Crystal, Symmetry, Case, Functional, Remark, Result
amorphous Ga38Zn28In19Sn15 oxide, -, -, ML-r2SCAN+rVV10, a learned potential made the glass, density 5.9 g/cm³
amorphous SiO2/HfO2 gate stack with 75% Ca–25% Zr oxide dipole layer, -, -, ML-DFT (r2SCAN), a learned potential made the glass; this method failed a lab check; the HfO2 is largely crystalline, V_t shift -0.69 V
(100) monoclinic Ga20Lu3Y9O48 surface, No. 14, from the bulk band edges, ML-hybrid DFT (HSE06), -, ionization energy 7.5 eV
In0.0625Al0.5Ga0.4375As/Al0.6875Ga0.3125As0.9375P0.0625 interface on a (001) InP substrate, -, -, ML-HSE06+SOC, this method failed a lab check, VBM of In0.0625Al0.5Ga0.4375As relative to Al0.6875Ga0.3125As0.9375P0.0625 0.1 eV
orthorhombic CdLaCsTeS2, No. 20, -, ML-r2SCAN and r2SCAN+rVV10, -, ε_s 11
orthorhombic Ni10TbLaGe4, No. 74, -, ML-DFT (r2SCAN), -, plasma energy ħω_p 2.4 eV
"C-Si-H glass (33 at.% Si and 30 at.% H, balance C, 2.574 g/cc)", -, -, ML-r2SCAN+rVV10, a learned potential made the glass, per-atom formation energy 0.0 eV atom⁻¹
monoclinic ZrSm2La3Sb2, No. 14, -, ML-r2SCAN+rVV10, -, plasma energy ħω_p 1.8 eV